ML-r²SCAN gives tetragonal AlAuCu [P4/mbm] a Drude plasma frequency of 7.0 eV.
ML-r2SCAN with HSE06 band edges predicts that the point defect $\mathrm{F_{O}}$ in rhombohedral BiNiLi$_6$CO$_7$ [R3] (remark: further charges may be stable) has a (0/-) acceptor level above the valence band of 2.0 eV.
ML-r2SCAN+U gives SrMgCo2F8 [P-1] a rigidity modulus of 27 GPa.
ML-r²SCAN gives the (10-10) surface of Mg3In2Te6 [R3] a surface energy σ of 0.4 J m-2.
ML-r²SCAN predicts that orthorhombic ZnRhSc(101) surface [Pnma] has a workfunction of 3.7 eV.
ML-r2SCAN+rVV10 predicts that tetragonal Ga$_2$AuAgTe$_4$(110) surface [I$\bar{4}$] has a workfunction of 4.9 eV.
ML-r²SCAN gives Mg$_{0.57}$Al$_{0.28}$Ti$_{0.15}$O$_{1.29}$ glass (remark: a learned potential made the glass) a static dielectric constant ε$_0$ of 12.
ML-r²SCAN predicts that tetragonal Sc$_3$N [I4/mmm] has an estimated bandgap energy of 0.0 eV.
ML-r²SCAN gives monoclinic ZnRu$_{47}$Pd$_{16}$ [Cm] a K$_0$ of 285 GPa.
ML-r2SCAN+rVV10 with HSE06 band edges predicts that a tetragonal SnO$_2$(101)/orthorhombic Sr$_2$PdO$_3$(001) heterostructure has a VBO (SnO$_2$ relative to Sr$_2$PdO$_3$) of -2.0 eV.
ML-r2SCAN+rVV10 with HSE06 band edges gives Fm-3m MgO(100) on R-3c Al2O3(11-23) a VBO (MgO relative to Al$_2$O$_3$) of 0.6 eV.
ML-HSE06 on a learned potential's paths gives interstitial Ca ($\mathrm{Ca_{i}}$) diffusion in tetragonal TiCa$_2$O$_4$ [P4$_3$22] (ion charge: 2, path: the easiest) a migration energy of 0.2 eV.
ML-r²SCAN gives Na2PdCl4 [P4/ncc] a m$_h$ of 5 mₑ.
ML-r²SCAN gives Na2Fe3O9 [Cmcm] a rigidity modulus of 37 GPa.
ML-r²SCAN predicts that the (20-1) surface of GaNi2Pt2Au4 [C2/m] has a workfunction of 5.0 eV.
ML-r2SCAN+rVV10 gives Si$_{0.82}$C$_{0.12}$N$_{0.06}$ glass (mass density 2.412 g cm⁻³) (remark: a learned potential made the glass) a ΔE$_{form}$ of 0.2 eV atom⁻¹.